# Output of a DFT surrogate for possibly hypothetical materials (not simulated directly)

Calculations on amorphous B36Si30Al27P7 oxide with ML-r²SCAN with HSE06's shift (remark: a learned potential made the glass; this method failed a lab check) yield a predicted optical gap E$_{opt}$ from Tauc extrapolation of 7.26 eV.

With ML-r²SCAN, we obtain for Ag$_4$TiP$_2$S$_9$ in I-42m (remark: without LO-TO splitting) a highest-frequency Γ mode without LO–TO splitting of 548 cm⁻¹.

With ML-r²SCAN+rVV10 with HSE06 band edges, we obtain for interstitial Te in HgCa3Te4 in Pmn21 (remark: further charges may be stable) a (+1/0) thermodynamic transition level above the valence band edge of 0.45 eV.

Calculations on GeB$_4$O$_7$(102) in P-1 (from the bulk band edges) with ML-HSE yield an E$_{vac}$ − E$_{VBM}$ of 7.62 eV.

With an ML model of the study of adsorption in HSE06 (starting from r²SCAN's structures), we obtain for Ru$_2$PrB$_2$(111) in Fddd a ΔE_H* (HSE06) of -1.00 eV.

Calculations on a dilute Sn solute in Ti in P6/mmm with ML-r²SCAN yield a dissolution energy from the elemental solute of -1.07 eV.

With ML-r²SCAN, we obtain for Sr3Zn4CdN4F4 in P1 a shear modulus μ of 38.7 GPa.

Calculations on the single-layer MoSSe (S side down)/Ru (0001) interface with ML-r²SCAN+rVV10 yield an unrelaxed W$_{sep}$ of 1.68 J/m².

With ML-r²SCAN, we obtain for the (10-11) surface of La6SbO12 in R-3 a γ$_{surf}$ of 0.85 J/m².

Calculations on InZnMgBa in F-43m with ML-r²SCAN yield a shear modulus μ of 15.7 GPa.

With ML-r²SCAN, we obtain for a dilute Al impurity in elemental iron (Fe) in Fm-3m a dissolution energy from the elemental solute of -0.72 eV.

Calculations on NiPb on amorphous Al2O3 with ML-r²SCAN (remark: a learned potential made the glass) yield a rigid work of separation of 0.19 J/m².

Calculations on Sr6PdSe5 in C2/m with ML-HSE yield a high-frequency relative permittivity of 5.41.

Calculations on K3Al3Au2Br6Cl9 in P21/c with ML-r²SCAN+rVV10 yield a ΔE$_f$ of -1.51 eV per atom.

Calculations on GaNi$_2$Nb$_3$ in Fd-3m with ML-r²SCAN yield a ρ(300 K) of 224 μΩ cm.

Calculations on Na2ScTa2Mn4SbN9 in R3m, no. 160 with ML-r²SCAN+rVV10 yield a predicted band gap of 0.00 eV.

Calculations on a-Ge–As–Te–Se (12 at.% Ge, 27 at.% As, 12 at.% Te and 49 at.% Se) with ML-HSE (remark: a learned potential made the glass) yield a predicted band gap E$_g$ excluding band-tail states of 2.04 eV.

Calculations on NbMnLaBeO$_6$(010) in Pc with ML-r²SCAN+U yield an E$_{vac}$ − E$_{VBM}$ of 5.20 eV.

With ML-r²SCAN+rVV10, we obtain for amorphous As42Ge20Se38 (remark: a learned potential made the glass) an E$_{form}$ of -0.04 eV per atom.

Calculations on tetragonal PrOI (001)/rhombohedral RbNdSe$_2$ (10-14) with ML-r²SCAN+rVV10 (remark: this method failed a lab check) yield an interface separation energy of 0.26 J/m².

With ML-GGA-PBEsol, we obtain for TlTcZr$_2$(111) in Fm-3m an E$_{vac}$ − E$_F$ of 4.00 eV.

With ML-r²SCAN+rVV10 with HSE06 band edges, we obtain for Cu (001) deposited on Li$_2$O (110) (antifluorite structure) an n-type barrier height of 3.50 eV.

With ML-r²SCAN+rVV10, we obtain for amorphous Ge38In20Se42 (remark: a learned potential made the glass) a ρ of 5.30 g cm⁻³.

Calculations on Cu3Mg3(AsO4)4 in P21/c with ML-r²SCAN yield an average electron effective mass of 20.0 m_0.

With ML-HSE06 with spin–orbit coupling, we obtain for the AlSb/AlAs$_{0.0625}$Sb$_{0.9375}$ heterojunction on a (110) InAs substrate (remark: this method failed a lab check) a VBO (first layer − the second layer) of 0.05 eV.

Calculations on In$_2$MnSe$_2$Te$_2$ in Amm2 (for T = 300 K) with ML-r²SCAN+rVV10 yield a lattice thermal conductivity κ$_l$ in the absence of isotopic disorder of 2.90 W m-1 K-1.

With ML-r²SCAN, we obtain for YLaS$_2$F$_2$ in P4mm an average electron effective mass of 0.43 m_0.

Calculations on SnTi$_3$O$_8$(101) in P-42$_1$m (from the bulk band edges) with ML-r²SCAN+U yield an E$_{vac}$ − E$_{VBM}$ of 7.57 eV.

With ML-r²SCAN, we obtain for Bi$_4$PtPd in P4/mmm an average linear thermal expansivity at T = 300 K of 12.9 ppm/K.

With ML-r²SCAN+rVV10, we obtain for cubic RbI (100)/tetragonal Cu$_2$WS$_4$ (001) (remark: this method failed a lab check) an interface separation energy of 0.20 J/m².

Calculations on the largely disordered Rh$_3$Y–amorphous HfO$_2$ interface, with 7 interfacial O atoms per nm² with ML-r²SCAN (remark: a learned potential made the glass) yield a rigid work of separation of 3.93 J/m².

Calculations on Al$_6$V(10-11) in R-3 with ML-r²SCAN+rVV10 yield a γ$_{surf}$ of 1.38 J/m².